Estimated by a model fitted to DFT

At the ML-r²SCAN level, Sb migration by the interstitial mechanism in Ge [Fd-3m] (diamond-cubic, charge -1) shows a migration barrier of 0.87 eV.
At the surrogate HSE level, a pair made of calcium replacing indium and titanium replacing indium (CaIn–TiIn) in bixbyite In$_{2}$O$_{3}$ [No. 206] shows a binding energy E$_{b}$ for ($\mathrm{Ca_{In}}$-$\mathrm{Ti_{In}}$)$^{+1}$ formed from $\mathrm{Ca_{In}}^{0}$ + $\mathrm{Ti_{In}}^{+1}$ (> 0 is attractive) of 0.33 eV.
According to ML-estimated HSE, a pair made of a substitutional platinum dopant and iron at an interstitial site ($\mathrm{Pt_{Si}}$–$\mathrm{Fe_{i}}$) in Si has a binding energy E$_{b}$ for n-type limit, E$_{F}$ = E$_{c}$ (> 0 is attractive) of 0.91 eV.
According to ML-estimated HSE, a pair made of carbon replacing gallium and hafnium replacing gallium (CGa–HfGa) in GaN (remark: shallow levels aren't counted) has a double donor level (+2/+1) above E$_{v}$ of 2.68 eV.
At the ML-estimated HSE level, a pair made of tellurium replacing phosphorus and fluorine at an interstitial site ($\mathrm{Te_{P}}$–$\mathrm{F_{i}}$) in GaP shows a binding energy E$_{b}$ for p-type limit, E$_{F}$ = E$_{v}$ (> 0 is attractive) of -0.27 eV.
At the ML-estimated HSE level, a pair made of fluorine at an interstitial site and lithium at an interstitial site ($\mathrm{F_{i}}$–$\mathrm{Li_{i}}$) in alpha-quartz O$_{2}$Si (remark: shallow levels aren't counted) shows a transition level (0/-2) below E$_{c}$ of 0.17 eV.
At the ML-estimated HSE level, a pair made of nitrogen on the boron site and titanium replacing boron (NB–TiB) in h-BN [No. 194] shows a binding energy E$_{b}$ for E$_{F}$ = E$_{v}$ + E$_{g}$/2 (> 0 is attractive) of 1.1 eV.
At the ML-HSE level, a pair made of antimony replacing hafnium and a hafnium-site vacancy (SbHf–VHf) in monoclinic HfO$_{4}$Zr [No. 7] (an ordered alloy) shows a binding energy E$_{b}$ for ($\mathrm{Sb_{Hf}}$-$\mathrm{V_{Hf}}$)$^{+1}$ formed from $\mathrm{Sb_{Hf}}^{+1}$ + $\mathrm{V_{Hf}}^{0}$ (> 0 is attractive) of 0.33 eV.